Estimated by a model fitted to DFT

estimated r²SCAN+rVV10 predicts that Mo (111) on a Ni3Si (111) substrate has a W_sep of 4.08 J/m^2. estimated r²SCAN+rVV10 gives TbMg (100) on a CaH2 (011) substrate (remark: this method failed a lab check: work of separation) a W_sep of 1.62 J/m^2.